According to ML-r2SCAN+rVV10 with HSE06 band edges, BaSnF6(10-10)/cubic CdS(100) has a valence offset (film less substrate) of -4.92 eV.
According to ML-r2SCAN+rVV10 with HSE06 band edges, Ar(100)/Lu2O3(110) has a valence offset (film less substrate) of -5.28 eV.
At the ML-r2SCAN+rVV10 with HSE06 band edges level, InGaO3(0001)/CuPN2(100), lattice match 2 shows a valence offset (film less substrate) of -2.35 eV.
According to ML-r2SCAN+rVV10 with HSE06 band edges, Pmc21 AlInN2(100) [wurtzite (11-20)] on R-3m BaSiF6(11-20) has a valence offset (film less substrate) of 4.74 eV.
At the ML-r2SCAN+rVV10 with HSE06 band edges level, MgI2(01-11)/Ba3As2O8(0001) shows a valence offset (film less substrate) of -0.11 eV.
At the ML-r2SCAN+rVV10 with HSE06 band edges level, Ibam SiS2(100) on R-3m RbHoSe2(0001) (remark: 4f levels left out) shows a valence offset (film less substrate) of -3.61 eV.
According to ML-r2SCAN+rVV10 with HSE06 band edges, Ba3As2O8(0001)/InGaN2(100) [wurtzite (11-20)] has a valence offset (film less substrate) of -2.73 eV.
According to ML-r2SCAN+rVV10 with HSE06 band edges, R3m MoS2(0001) on Fm-3m Li2S(110) has a valence offset (film less substrate) of 0.48 eV.
At the ML-r2SCAN+rVV10 with HSE06 band edges level, LiAlSi(100)/ZnPtF6(01-12) shows a valence offset (film less substrate) of 3.22 eV.
According to ML-r2SCAN+rVV10 with HSE06 band edges, P63/m PrBr3(10-10) on Cmc21 SrBi2Ta2O9(100) (remark: 4f levels left out) has a valence offset (film less substrate) of 1.14 eV.
At the ML-r2SCAN+rVV10 with HSE06 band edges level, BaSi2O5(100)/ScN(100) shows a valence offset (film less substrate) of -3.76 eV.
At the ML-r2SCAN+rVV10 with HSE06 band edges level, Fm-3m SrF2(111) on P63mc BeO(11-20) shows a valence offset (film less substrate) of -2.12 eV.
At the ML-r2SCAN+rVV10 with HSE06 band edges level, PrOCl(001)/TiO2(110) (P42/mnm) (remark: 4f levels left out) shows a valence offset (film less substrate) of 0.03 eV.
At the ML-r2SCAN+rVV10 with HSE06 band edges level, Li3N(10-10)/SrGd2O4(001) (remark: 4f levels left out) shows a valence offset (film less substrate) of 2.36 eV.
At the ML-r2SCAN+rVV10 with HSE06 band edges level, F-43m ScAuSn(110) on I4/mmm BaO2(001) shows a valence offset (film less substrate) of 2.49 eV.
At the ML-r2SCAN+rVV10 with HSE06 band edges level, Li2CeP2(0001)/CaF2(110) shows a valence offset (film less substrate) of 5.48 eV.
According to ML-r2SCAN+rVV10 with HSE06 band edges, CaZn2As2(0001)/Ba3GeO(010) has a valence offset (film less substrate) of -0.53 eV.
According to ML-r2SCAN+rVV10 with HSE06 band edges, F-43m BN(110) on Pca21 PtGeSe(010) has a valence offset (film less substrate) of -1.76 eV.
According to ML-r2SCAN+rVV10 with HSE06 band edges, AgInSe2(101)/TlAgTe(101) has a valence offset (film less substrate) of -0.57 eV.
At the ML-r2SCAN+rVV10 with HSE06 band edges level, rhombohedral Al2O3(01-12)/GeF2(100) shows a valence offset (film less substrate) of -1.28 eV.
At the ML-r2SCAN+rVV10 with HSE06 band edges level, PbI2(0001) [4H polytype]/TiS2(0001) shows a valence offset (film less substrate) of -0.49 eV.
At the ML-r2SCAN+rVV10 with HSE06 band edges level, CaMoO4(001)/La2Zr2O7(110) shows a valence offset (film less substrate) of -0.98 eV.
At the ML-r2SCAN+rVV10 with HSE06 band edges level, Pnnm OsP2(101) on I4mm Pb2ZrTiO6(110) [perovskite (100)] shows a valence offset (film less substrate) of 1.91 eV.
According to ML-r2SCAN+rVV10 with HSE06 band edges, F-43m AlP(110) on P-3m1 La2O2Se(0001) has a valence offset (film less substrate) of 0.64 eV.
According to ML-r2SCAN+rVV10 with HSE06 band edges, CdZnTe2(100) [zincblende (110)]/Si(100) has a valence offset (film less substrate) of -0.40 eV.
At the ML-r2SCAN+rVV10 with HSE06 band edges level, Cu2ZnGeS4(110)/SnS2(0001) shows a valence offset (film less substrate) of 1.30 eV.
According to ML-r2SCAN+rVV10 with HSE06 band edges, RbNdS2(10-14)/TiO2(101) (I41/amd) (remark: 4f levels left out) has a valence offset (film less substrate) of 2.24 eV.
At the ML-r2SCAN+rVV10 with HSE06 band edges level, ZnSnAs2(100)/CuGaSe2(101) shows a valence offset (film less substrate) of 0.46 eV.
According to ML-r2SCAN+rVV10 with HSE06 band edges, Bi2Se3(0001)/Bi2O2Se(112) has a valence offset (film less substrate) of -0.49 eV.
At the ML-r2SCAN+rVV10 with HSE06 band edges level, BiGaO3(001)/PbTe(100) shows a valence offset (film less substrate) of -2.30 eV.
At the ML-r2SCAN+rVV10 with HSE06 band edges level, NaNO3(10-11)/BaS(100) shows a valence offset (film less substrate) of -2.88 eV.
According to ML-r2SCAN+rVV10 with HSE06 band edges, MoSe2(0001)/cubic ZrO2(111) has a valence offset (film less substrate) of 2.47 eV.